Estimated by a model fitted to DFT

| crystal | symmetry | case | theory | remark | result |
|---|---|---|---|---|---|
| hafnon, HfSiO4 | - | F_O substitutional defect next to Se substituting for O | ML-HSE06 | - | binding energy at E_F = the valence band's top -1.16 eV |
| β-Ga2O3 | - | fluorine in place of one oxygen atom paired with a manganese interstitial | estimated HSE06 | - | defect-pair binding energy for F_O(+1) + Mn_i(+3) → F_O–Mn_i(+4) -1.16 eV |
| ZnO | - | Te_O–V_O complex in charge state 0, wurtzite | estimated HSE06 | - | migration barrier 3.01 eV |
| Hf0.5Zr0.5O2 in hafnia's polar orthorhombic form, with Hf and Zr in alternate (001) planes | - | missing Hf atom beside a P atom occupying a Hf site | estimated HSE06 | - | binding energy of the neutral pair 3.89 eV |
| 2H-MoS2 | P63/mmc | nearest-neighbor pair of substitutional N on the S sublattice and In at a Mo site | surrogate HSE06 | shallow levels aren't counted | -1/-2 level relative to the VBM 0.6 eV |
| Si-I | - | Pt_Si substitutional defect adjacent to Pd substituting for Si | surrogate HSE06 | - | reaction energy gain for Pd_Si(+1) + Pt_Si(+1) → Pd_Si–Pt_Si(+2) 0.8 eV |
| fluorite CaF2 | - | Cu atom occupying a Ca site paired with substitutional N on the F sublattice | ML-HSE06 | shallow levels aren't counted | +1/0 level below the conduction band minimum 6.23 eV |
| ZnTe | - | As in interstitial configuration, q = 0, zinc-blende | surrogate HSE06 | - | migration barrier 0.45 eV |
| wurtzite AlN | P63mc | O-on-N substitution in the first coordination shell of one Y atom in place of a host Al atom | ML-HSE06 | - | binding energy in the neutral charge state 0.92 eV |
| Al2O3 | C2/m | interstitial Co atom, q = +1, θ-phase | estimated HSE06 | - | energy barrier for diffusion (excluding formation) 0.27 eV |
| SrTiO3 | I4/mcm | migration of interstitial F, tetragonal, charge +1 | surrogate HSE06 | - | long-range migration barrier 2.14 eV |
| β-Si3N4 | - | As on Si's site next to Lu on Si's site | ML-predicted HSE06 | - | charge-neutral pair binding energy 4.03 eV |
| bixbyite Sc2O3 | - | B_Sc substitutional defect immediately neighbouring the Cr_i defect | ML-predicted HSE06 | shallow levels aren't counted | transition level for +1/0 relative to the VBM 3.96 eV |
| zinc-blende GaP | - | Fe replacing a Ga atom paired with Zr replacing a Ga atom | ML-estimated HSE06 | - | pair binding energy for a Fermi level at mid-gap 0.53 eV |
| monoclinic HfO2 | - | Si replacing a Hf atom paired with a Li_i interstitial | ML-estimated HSE06 | shallow levels aren't counted | transition level for +1/0 relative to the VBM 4.52 eV |
| zinc-blende GaAs | F-43m | single Be atom replacing Ga and the Na_Ga substitutional defect on neighbouring sites | ML-HSE06 | - | neutral binding energy 0.4 eV |
| 4H-SiC | - | complex of Al on the Si site and Au in place of one C atom | ML-predicted HSE06 | - | energy gain upon Al_Si(-1) + Au_C(-1) → Al_Si–Au_C(-2) 0.02 eV |
| wurtzite GaN | - | complex of Ta on the Ga sublattice and a single O interstitial at nearest-neighbour separation | ML-HSE06 | - | binding energy, neutral complex from neutral partners 2.84 eV |
| cubic BN | - | Y on B's site next to a vacancy of B | surrogate HSE06 | shallow levels aren't counted | transition level above valence band (-2/-3) 3.95 eV |
| monoclinic ZrO2 | P21/c | complex of a missing Zr atom and a Co atom at an interstitial site | ML-predicted HSE06 | shallow levels aren't counted | energy of the +1/-1 transition above the valence band top 1.59 eV |
| orthorhombic Si2N2O | - | P on Si's site next to interstitial Cu | ML-predicted HSE06 | - | charge-conserving binding energy for P_Si(-1) + Cu_i(-1) → P_Si–Cu_i(-2) 1.51 eV |
| 2H-WS2 | - | 1NN complex of the Li-on-W substitution with one Na atom in an interstitial position | ML-HSE06 | - | fixed-charge binding energy (q = -2) 1.75 eV |
| cassiterite (SnO2) | - | Ta on the Sn sublattice in the first coordination shell of C on the O sublattice | surrogate HSE06 | - | fixed-charge binding energy for C_O(+4) + Ta_Sn(+1) → C_O–Ta_Sn(+5) -1.1 eV |
| hexagonal La2O3 | - | B-on-La substitution and the O monovacancy on neighbouring sites | surrogate HSE06 | - | fixed-charge binding energy for B_La(+1) + v_O(+2) → B_La–v_O(+3) 0.55 eV |
| alpha-quartz SiO2 | P3221 | complex of the Ca-on-Si substitution and an interstitial Be atom at nearest-neighbour separation | estimated HSE06 | shallow levels aren't counted | +1/0 level below the conduction band minimum 4.9 eV |
| wurtzite BeO | - | Be on the O sublattice in the first coordination shell of W on the Be sublattice | ML-predicted HSE06 | shallow levels aren't counted | thermodynamic 0/-1 level above the valence band 6.05 eV |
| bixbyite Y2O3 | - | Mn_Y-Y_i complex | ML-HSE06 | - | binding energy at E_F = the conduction band's bottom 1.43 eV |
| zinc-blende BAs | - | Pt in interstitial configuration carrying total charge +1 | estimated r2SCAN | - | hopping barrier for long-range diffusion 1.15 eV |
| zinc-blende InP | F-43m | Li_In substitution paired with P substituting for In | surrogate HSE06 | - | binding energy (positive if they attract) (Fermi level at the valence band's top) 0.8 eV |
| zinc-blende SiGe | F-43m | Au substituting for Ge in the first coordination shell of a single H interstitial, an ordered alloy | estimated HSE06 | - | binding energy (positive if they attract) (Au_Ge(0) + H_i(+1) → Au_Ge–H_i(+1)) 0.65 eV |
| rhombohedral LaAlO3 | - | Ga_int in the +1 charge state | ML-predicted HSE06 | - | long-range migration barrier 1.23 eV |
| germanium-I | - | chromium interstitial complexed with the vanadium interstitial | ML-HSE06 | shallow levels aren't counted | transition level below conduction band (+1/0) 0.08 eV |